Machine-learning estimates, not calculations

{"compound": "baddeleyite-type HfO₂", "system": "B–Se complex (B_Hf–Se_O)", "method": "ML-hybrid DFT (HSE06)", "binding energy of the complex (positive if bound) for B_Hf[-1] + Se_O[+4] -> (B_Hf-Se_O)[+3] [eV]": 4.64}